Machine-learning estimates, not calculations

[estimated r2SCAN+rVV10] tetragonal Co2B (101) on hexagonal WSe2 (0001) (remark: this method failed a lab check: work of separation): separation work = 0.83 J/m^2
[estimated r2SCAN+rVV10] fluorite-type PtIn2 (110) on cubic Pd16S7 (110): separation work = 2.53 J/m^2
[estimated r2SCAN+rVV10] B27-TiB (101) on rhombohedral Bi (0001): separation work = 2.23 J/m^2
[estimated r2SCAN+rVV10] rhombohedral RbLuS2 (10-14) on rhombohedral Sr2NI (10-14): separation work = 1.05 J/m^2
[estimated r2SCAN+rVV10] hexagonal HfB2 (0001) on tetragonal TiH2 (112): separation work = 3.35 J/m^2
[estimated r2SCAN+rVV10] cubic MgAu (111) on hexagonal Zr5Si3 (0001): separation work = 3.26 J/m^2
[estimated r2SCAN+rVV10] rhombohedral RbSmSe2 (10-14) on rhombohedral CaPtF6 (01-12): separation work = 0.79 J/m^2
[estimated r2SCAN+rVV10] rhombohedral B (11-20) on tetragonal BaS3 (001): separation work = 1.68 J/m^2
[estimated r2SCAN+rVV10] Ccce AuSn4(110) on Cmcm TlI(001) (remark: this method failed a lab check: work of separation): separation work = 0.42 J/m^2
[estimated r2SCAN+rVV10] hexagonal Ru2B3 (10-10) on hexagonal LaGa2 (10-11): separation work = 3 J/m^2
[estimated r2SCAN+rVV10] P63/mmc V2AlC(0001) on Cmcm Gd3NbO7(100) (remark: this method failed a lab check: work of separation): separation work = 1.97 J/m^2
[estimated r2SCAN+rVV10] orthorhombic PtGe2 (110) on half-Heusler HoAuSn (110) (remark: this method failed a lab check: work of separation): separation work = 1.94 J/m^2